ML estimates for real and hypothetical materials (not simulated directly):

ML-DFT (r2SCAN) predicts that AsNi2 (C2/m) has a C66 of 50 GPa.